Estimated by a model fitted to DFT

trigonal MgO₂H₂(0001) grown on monoclinic Y₂Si₂O₇(010) was studied in ML-r2SCAN+rVV10, where its work of separation (WoS) equals 1.29 J m-2.

Within ML-r2SCAN+rVV10, cubic Mo₃Ge(111) grown on rhombohedral Ba₂NF(0001) (remark: this method failed a lab check: work of separation) is found to have a work of separation (WoS) of 1.43 J m-2.

monoclinic Nb₂Se₃(10-1) grown on orthorhombic Sr₃GeO(100) was studied in ML-r2SCAN+rVV10 (remark: this method failed a lab check: work of separation), where its work of separation (WoS) equals 1.1 J m-2.

Pnnm CrB4(001) on R-3m Sr3P2O8(0001) was studied in ML-r2SCAN+rVV10 (remark: this method failed a lab check: work of separation), where its work of separation (WoS) equals 1.16 J m-2.

anti-ThCr2Si2-type Gd₂BiO₂(001) grown on monoclinic Pt₃Si(11-1) was studied in ML-r2SCAN+rVV10, where its work of separation (WoS) equals 3.12 J m-2.

monoclinic Pt₃Si(110) grown on CsCl-type PrHg(111) was studied in ML-r2SCAN+rVV10, where its work of separation (WoS) equals 3.72 J m-2.

Within ML-r2SCAN+rVV10, I4/mmm WSi2(101) on I4/mmm TiH2(101) is found to have a work of separation (WoS) of 2.58 J m-2.

fcc Co(100) grown on α-AlAsO₄(01-12) was studied in ML-r2SCAN+rVV10 (remark: this method failed a lab check: work of separation), where its work of separation (WoS) equals 1.67 J m-2.

Within ML-r2SCAN+rVV10, bcc Li(110) grown on cubic SrTl(110) is found to have a work of separation (WoS) of 1.13 J m-2.

fcc Cu(100) grown on rhombohedral GeTe(11-20) was studied in ML-r2SCAN+rVV10 (remark: this method failed a lab check: work of separation), where its work of separation (WoS) equals 1.6 J m-2.

Within ML-r2SCAN+rVV10, cubic TaIr₃(111) grown on fcc Cu(111) is found to have a work of separation (WoS) of 4.01 J m-2.

Within ML-r2SCAN+rVV10, rhombohedral CdCl₂(0001) grown on tetragonal Ga₂Te₅(121) is found to have a work of separation (WoS) of 0.19 J m-2.

hexagonal PtSn(10-10) grown on cubic GaP(100) was studied in ML-r2SCAN+rVV10 (remark: this method failed a lab check: work of separation), where its work of separation (WoS) equals 1.73 J m-2.

Within ML-r2SCAN+rVV10, Im-3m Ta(100) on R-3m RbHoO2(10-11) (remark: this method failed a lab check: work of separation) is found to have a work of separation (WoS) of 1.5 J m-2.

Within ML-r2SCAN+rVV10, P63/mmc Ta2GaC(0001) on P63/mmc Ti3Al(20-21) is found to have a work of separation (WoS) of 4.86 J m-2.

Within ML-r2SCAN+rVV10, hexagonal Ti(10-10) grown on monoclinic SrGa₄O₇(100) (remark: this method failed a lab check: work of separation) is found to have a work of separation (WoS) of 3.8 J m-2.

Within ML-r2SCAN+rVV10, hexagonal YB₂(10-11) grown on bcc Nb(100) is found to have a work of separation (WoS) of 3.52 J m-2.

α-Pt₂Si(112) grown on monoclinic Cu₂SiSe₃(010) was studied in ML-r2SCAN+rVV10 (remark: this method failed a lab check: work of separation), where its work of separation (WoS) equals 1.58 J m-2.

Within ML-r2SCAN+rVV10, orthorhombic CaBr₂(100) grown on orthorhombic SrZnO₂(101) is found to have a work of separation (WoS) of 0.33 J m-2.

I4/mmm Hf3Te2(001) on P4/mmm CoPt(101) was studied in ML-r2SCAN+rVV10, where its work of separation (WoS) equals 0.97 J m-2.

Within ML-r2SCAN+rVV10, the Li(110)–TaSi₂(0001) (C40 type) interface (remark: this method has passed no lab check, and failed one on pairs that react) is found to have an interfacial cleavage energy of 2.12 J m-2.

Within ML-r2SCAN+rVV10, hexagonal Hf₂S(10-12) grown on rhombohedral RbTmO₂(10-11) (remark: this method failed a lab check: work of separation) is found to have a work of separation (WoS) of 1.76 J m-2.

Within ML-r2SCAN+rVV10, kagome CoSn(0001) grown on C15 PrMg₂(100) is found to have a work of separation (WoS) of 3.01 J m-2.

cubic LaZn(110) grown on fcc Pb(111) was studied in ML-r2SCAN+rVV10, where its work of separation (WoS) equals 1.49 J m-2.

Within ML-r2SCAN+rVV10, orthorhombic W₂C(101) grown on fluorite-type NiSi₂(110) is found to have a work of separation (WoS) of 3.35 J m-2.

Within ML-r2SCAN+rVV10, pyrite-type CuS₂(110) grown on hexagonal ZnO(11-20) (remark: this method failed a lab check: work of separation) is found to have a work of separation (WoS) of 0.7 J m-2.

tetragonal TaO₂(100) grown on kagome CoSn(20-21) was studied in ML-r2SCAN+rVV10, where its work of separation (WoS) equals 1.37 J m-2.

Within ML-r2SCAN+rVV10, D03 LaMg₃(100) grown on perovskite GdScO₃(100) (remark: this method failed a lab check: work of separation) is found to have a work of separation (WoS) of 1.52 J m-2.

Within ML-r2SCAN+rVV10, orthorhombic HfSi₂(010) grown on orthorhombic TiSi(110) is found to have a work of separation (WoS) of 3.09 J m-2.

trigonal TiS₂(0001) grown on trigonal Nd₂O₂Se(0001) was studied in ML-r2SCAN+rVV10, where its work of separation (WoS) equals 0.6 J m-2.

Within ML-r2SCAN+rVV10, the Ag(001)–Si₃N₄(10−10) (α-silicon nitride structure) interface (remark: this method failed its lab check) is found to have an interfacial cleavage energy of 1.27 J m-2.

Within ML-r2SCAN+rVV10, Be(0001) on Ti-ended Ti2GaC(0001) (211 MAX structure) (remark: this method has passed no lab check, and failed one on pairs that react) is found to have an interfacial cleavage energy of 4.38 J m-2.